Surrogate-model predictions

With ML-predicted HSE06, we obtain for the nearest-neighbour configuration of Se occupying one Si site and one S atom in place of a host C atom in 4H-SiC (remark: shallow levels aren't counted) a E(+2/+1) − E_VBM of 2.21 eV. With estimated HSE06, we obtain for W substituting for Hf beside a W atom occupying a Hf site in monoclinic HfO2 [P21/c] a binding energy when E_F lies at the conduction band's bottom of -0.29 eV. With ML-estimated HSE06, we obtain for a single Ca atom replacing Al adjacent to the Fe-on-Al substitution in θ-Al2O3 a defect-pair binding energy for Ca_Al(0) + Fe_Al(+1) → Ca_Al–Fe_Al(+1) of 0.68 eV.